ML-r2SCAN+rVV10 predicts that the rubidium cerium telluride Rb₂CeTe₃ (#12) has a formation energy from the elements of -1.4 eV per atom. ML-r²SCAN gives the La-Cu-Sn compound LaCu₂Sn (#194) a formation energy from the elements of -0.4 eV per atom.